These calculated values have been blurred a little, so none is exact

crystal & space group & case & method & remark & result \\
\hline
ZrN & Fm-3m & In migration by the vacancy mechanism, rock-salt, on Zr's site, paired with a vacancy of Zr & approximate r2SCAN & - & migration enthalpy (in all three dimensions) 4.37 eV \\
GeO2 & P3121 & Sn in interstitial configuration with charge +2, α-quartz & approximate HSE06 & - & migration barrier (along [0 0 1]) 0.26 eV \\
bulk hexagonal BN & - & Ge_int carrying total charge 0, unpaired electrons: 2 & approximate r2SCAN & - & hopping barrier for long-range diffusion (within the (0 0 1) plane) 0.07 eV \\
crystalline InGaZnO4, with Ga and Zn ordered in rows & - & interstitially diffusing Sn with charge +2 & approximate r2SCAN & r2SCAN's barrier changed by -0.48 eV from the smaller supercell to the larger, so it may not be converged in the cell's size; In r2SCAN a form with the displaced host atom further from the guest, or the host further rearranged, lies up to 0.3 eV below the lowest compact form & hopping barrier for long-range diffusion (along [0 1 0]) 1.58 eV \\
hafnon, HfSiO4 & - & mobile interstitial F carrying total charge +1 & approximate r2SCAN & - & migration barrier (along [1 0 0]) 1.94 eV \\
SiGe & - & interstitial Ca atoms carrying total charge +2, ordered zinc-blende & approximate HSE06 & - & rate-limiting migration barrier (in all three dimensions) 1.42 eV \\
polar orthorhombic HfO2 & - & +1 state of the interstitial Al atom & approximate r2SCAN & - & migration enthalpy (along [0 0 1]) 2.32 eV \\
YOF & R-3m & As atom at an interstitial site in charge state -1, rhombohedral & approximate HSE06 & The lowest form's or the saddle's largest moves, in the smaller cell and then in HSE06, add up to over 0.8 Å, so HSE06's value is less sure & migration barrier (in all three dimensions) 1.19 eV \\